Estimates, from a fitted model

# ML-estimated thermal conductivity [W/(m K)]; ML-estimated heat of formation [eV per atom]; ML-estimated volume modulus [GPa]; ML-estimated shear modulus [gigapascals]; ML-estimated volume per atom [Å³]
CsYSe2: 1.79 -2.0 39 23.2 32.1
O8 Pr1 Si1 Y3: 2.19 -3.8 150 64 13.63
Ca0.31Zn0.69O: 5.8 -2.2 110 34.5 13.11
BaFeNiP2: 13.6 -0.8 76 48.9 18.61
F6 Ge1 Sr1: 2.54 -3.3 30 20.4 13.19
Ag3 Ga2 In1 Te6: 1.06 -0.31 38 16.5 30.7
Ce1 Ge3 Pd5: 9.4 -0.72 130 39.3 17.07
ScRuSb: 14.1 -0.8 130 64 18.86